At the ML-HSE06 level, amorphous Si61Ta31La8 oxynitride with 36% N (remark: a learned potential made the glass) shows an estimated band gap Eg including band-tail states of 3.47 eV.